* PdZr$_{15}$O$_{32}$ (space group P1, #1): ML-DFT-r2SCAN effective hole mass 6.8 m0
* strontium molybdate (space group P2$_{1}$/c, #14): ML-DFT-r2SCAN effective hole mass 10.4 m0
* Rb$_{2}$CuInP$_{2}$ (space group Ibam, #72): ML-r2SCAN+rVV10 effective hole mass 0.70 m0
* Sr$_{2}$LaCu$_{2}$GaO$_{7}$ (space group Ima2, #46): ML-DFT-r2SCAN effective hole mass 0.58 m0
* inverse spinel nickel gallate (space group Imma, #74): ML-r2SCAN+U effective hole mass 1.99 m0
* RbPaOBr$_{4}$ (space group C2/m, #12): ML-r2SCAN+rVV10 effective hole mass 2.20 m0
* NaNi$_{6}$(P$_{3}$O$_{10}$)(P$_{2}$O$_{7}$)$_{2}$ (space group P2$_{1}$/m, #11): ML-DFT-r2SCAN effective hole mass 12.7 m0
* AgMo2AsO8 (space group I-4): ML-DFT-r2SCAN effective hole mass 4.3 m0
* (H$_{3}$O)Cd(HCl)Cl$_{2}$F (space group C2/m, #12): ML-r2SCAN+rVV10 effective hole mass 3.10 m0
* SrCoF5 (space group P212121): ML-r2SCAN+U effective hole mass 26.2 m0
* Tl2NiZrO6 (space group P1): ML-r2SCAN+U effective hole mass 3.21 m0
* TlBaSbS$_{4}$ (space group P2$_{1}$/m, #11): ML-r2SCAN+rVV10 effective hole mass 1.12 m0
* MgSrBiAsO6 (space group Pmn21): ML-DFT-r2SCAN effective hole mass 1.68 m0
* ScV$_{2}$Co$_{3}$Pt$_{3}$O$_{12}$ (space group Imm2, #44): ML-r2SCAN+U effective hole mass 2.72 m0
* YTm$_{2}$Br$_{3}$O$_{3}$ (space group C2/c, #15): ML-r2SCAN+rVV10 effective hole mass 1.50 m0
* MgBeAl$_{3}$BO$_{8}$ (space group Pmn2$_{1}$, #31): ML-DFT-r2SCAN effective hole mass 5.4 m0
* Cs$_{14}$Be$_{21}$Tl$_{2}$Se$_{31}$ (space group P$\bar{6}$, #174): ML-DFT-r2SCAN effective hole mass 2.52 m0
* In$_{2}$Cl$_{3}$ (space group C2/m, #12): ML-r2SCAN+rVV10 effective hole mass 1.22 m0
* C$_{5}$H$_{12}$SP$_{3}$O$_{2}$ (space group P2$_{1}$, #4): ML-r2SCAN+rVV10 effective hole mass 8.0 m0
* MnTl$_{6}$CBr$_{10}$ (space group Fm$\bar{3}$m, #225): ML-r2SCAN+U+rVV10 effective hole mass 0.90 m0
* Ra$_{2}$SrY$_{2}$F$_{14}$ (space group P1, #1): ML-DFT-r2SCAN effective hole mass 13.1 m0
* CdRh$_{2}$F$_{12}$ (space group P$\bar{1}$, #2): ML-r2SCAN+rVV10 effective hole mass 23.9 m0
* H$_{8}$C$_{2}$N$_{2}$O$_{3}$ (space group Cc, #9): an ML model of a calculation of effective masses (r2SCAN on HSE06's structure, without spin-orbit coupling) ⟨m$_{h}$*⟩ 8.7 m0
* Ag$_{2}$AcAlS$_{4}$ (space group Pmn2$_{1}$, #31): ML-DFT-r2SCAN effective hole mass 1.00 m0
* Be5PoTe4 (space group R3m): ML-DFT-r2SCAN effective hole mass 0.42 m0
* As$_{2}$O(CrO$_{4}$) (space group C2/c, #15): ML-DFT-r2SCAN effective hole mass 11.2 m0
* C44B32 (space group P-1): ML-r2SCAN+rVV10 effective hole mass 0.75 m0
* LiS$_{2}$O$_{2}$ (space group Pnma, #62): ML-DFT-r2SCAN effective hole mass 3.3 m0
* Na2SrF5 (space group C2/c): ML-r2SCAN+U effective hole mass 13.3 m0
* Tl3WF8 (space group I-42m): ML-r2SCAN+U effective hole mass 9.1 m0
* CdAl2SiN4 (space group Cmc21): ML-r2SCAN+rVV10 effective hole mass 1.49 m0
* Zr$_{15}$GeO$_{32}$ (space group I$\bar{4}$2m, #121): ML-DFT-r2SCAN effective hole mass 3.7 m0